Surrogate-model predictions

alpha-quartz SiO2 (space group P3221, #154), Sn-Te pair (Sn_Si–Te_O) by estimated HSE (remark: shallow levels aren't counted) -> donor level (+1/0) above Ev 2.17 eV
GaN, complex formed by Be replacing Ga and the vanadium interstitial by ML-HSE (remark: shallow levels aren't counted) -> double donor level (+2/+1) below Ec 1.15 eV
HfO2 (space group P21/c, #14), interstitial Fe (Fe_i) diffusion, monoclinic, q=0 by ML-predicted r²SCAN -> migration barrier 2.32 eV
monoclinic ZrO2 (space group P21/c), O on Zr's site next to Si on O's site by ML-estimated HSE (remark: shallow levels aren't counted) -> donor level (+1/0) above Ev 3.27 eV
4H-SiC (space group P63mc, #186), C-Ni pair (C_Si–Ni_i) by ML-predicted HSE -> complex binding energy (positive means attraction) for (C_Si–Ni_i)^•• formed from C_Si^× + Ni_i^•• 1.08 eV
hexagonal La2O3, vacancy-Cl pair (Vac_O–Cl_i) by ML-predicted HSE (remark: shallow levels aren't counted) -> transition level (-1/-3) above Ev 5.06 eV
AlN, O-Re pair (O_N–Re_Al) by ML-predicted HSE (remark: shallow levels aren't counted) -> double donor level (+2/+1) below Ec 3.22 eV
HfSiO4 (space group I41/amd, #141), Vac_O-mediated Br_O diffusion, zircon-type, q=+1 by ML-estimated r²SCAN -> migration barrier 4.29 eV
β-Ga2O3, K-S pair (K_Ga–S_O) by ML-HSE -> complex binding energy (positive means attraction) for neutral pair from neutral constituents 2.46 eV
diamond cubic Si (space group Fd-3m), Te on Si's site next to interstitial Li by ML-HSE -> complex binding energy (positive means attraction) for Fermi energy at the conduction band edge 0.43 eV
ZnO, Cl-In pair (Cl_O–In_Zn) by ML-predicted HSE -> complex binding energy (positive means attraction) for neutral pair from neutral constituents -0.79 eV
BN (space group F-43m), Zn on B's site next to interstitial Be by surrogate HSE -> complex binding energy (positive means attraction) for (Zn_B–Be_i)^• formed from Zn_B′ + Be_i^•• 2.52 eV
C (space group Fd-3m), I on C's site next to interstitial Cl by estimated HSE -> complex binding energy (positive means attraction) for (I_C–Cl_i)^• formed from I_C^• + Cl_i^× 1.95 eV
zinc-blende Si0.5Ge0.5, In-Ni pair (In_Ge–Ni_i), an ordered alloy by ML-HSE (remark: shallow levels aren't counted) -> donor level (+1/0) above Ev 0.08 eV
α-Al2O3 (space group R-3c, #167), La-Fe pair (La_Al–Fe_i) by ML-estimated HSE (remark: shallow levels aren't counted) -> double acceptor level (-1/-2) above Ev 8.01 eV
bromellite (BeO), Zn-N pair (Zn_Be–N_i) by surrogate HSE (remark: shallow levels aren't counted) -> donor level (+1/0) above Ev 2.83 eV
AlAs, Li-Li pair (Li_Al–Li_Al) by ML-HSE -> complex binding energy (positive means attraction) for (Li_Al–Li_Al)′ formed from Li_Al′ + Li_Al^× 0.44 eV
argutite (GeO2), As-B pair (As_Ge–B_Ge) by surrogate HSE -> complex binding energy (positive means attraction) for (As_Ge–B_Ge)^× formed from As_Ge^• + B_Ge′ 0.53 eV
MgO, Ca-K pair (Ca_Mg–K_i) by ML-predicted HSE -> complex binding energy (positive means attraction) for neutral pair from neutral constituents 0.01 eV
ZnTe, interstitial Pd (Pd_i) diffusion, q=0 by estimated r²SCAN -> migration barrier 0.42 eV
rhombohedral LaAlO3 (space group R-3c), Al on La's site next to S on O's site by estimated HSE (remark: shallow levels aren't counted) -> transition level (+4/+2) above Ev 1.49 eV
InGaZnO4 (space group P2/m), Si on Ga's site next to interstitial Fe, an ordered alloy by surrogate HSE (remark: shallow levels aren't counted) -> triple donor level (+3/+2) above Ev 1.31 eV
ZnSe, O-F pair (O_Se–F_i) by surrogate HSE -> complex binding energy (positive means attraction) for Fermi energy at mid-gap 0.39 eV
GaSb, Sn-Zn pair (Sn_Ga–Zn_Ga) by ML-predicted HSE -> complex binding energy (positive means attraction) for (Sn_Ga–Zn_Ga)^× formed from Sn_Ga^• + Zn_Ga′ 0.22 eV